compound, symmetry, case, functional, remark, result
Cu2 S1 Si1 Te3 Zr1, "Cm, monoclinic", sulfur vacancy defect, ML-HSE, further charges may be stable, ε(0/-) − Ev 0.64 eV
non-crystalline S53B33N14 (ρ = 2.249 g/cm³), -, -, ML-r2SCAN+rVV10, a learned potential made the glass, Young modulus 50.7 GPa